Every entry in this file is a machine-learned estimate of what the listed functional would return, not a calculated or measured result. Some random noise has been added.

Method: ML-predicted r2SCAN+rVV10; property: relaxed separation work; structure: In(101) on Ta-ended TaN(0001) (tungsten carbide structure) with 10.5 atoms of Mn per square nanometre between them (remark: this method has passed no lab check, and failed one on pairs that react); value: 2.72 J/m².
The ML-predicted HSE06 number for the pair binding energy (energy of the isolated neutral defects minus that of the neutral pair) of the first-neighbour pair formed by Zr on the Ge sublattice and Nb at an interstitial site in SiGe (F-43m) is about 0.82 eV.
For an interstitial Zn atom added to a dopant-vacancy complex of composition Ga4V in Si, ML-predicted HSE06 gives the attachment energy (one extra neutral interstitial joining a neutral cluster, positive if bound) as 2.98 eV.
System: the dopant-decorated vacancy BeV in germanium with the Na interstitial attached; functional: ML-predicted HSE06; incremental binding energy (separate cluster and interstitial minus the combined complex, all neutral): about 2.3 eV.
The incremental interstitial binding energy that ML-predicted HSE06 assigns to the dopant-decorated vacancy Al4V in Si with the Ag_i defect attached (remark: all defects neutral) is 2.7 eV.
For a system consisting of the S interstitial held at the vacancy-centred As2V cluster in germanium (remark: all defects neutral), the ML-predicted HSE06 incremental interstitial binding energy is 2.5 eV.
For an extra F atom between lattice sites added to a vacancy decorated with one Sb on adjacent substitutional sites in Si, the interstitial binding energy (relative to the existing neutral cluster and a distant neutral interstitial, positive if bound) at the ML-predicted HSE06 level of theory is about 2.5 eV.
ML-predicted r2SCAN+rVV10 relaxed separation energy per unit area for the Sn(100)/ζ-Fe2N-type W2C(111) junction incorporating H at 7.1 atoms per nm² (remark: this method has passed no lab check, and failed one on pairs that react): 1.6 J/m2.
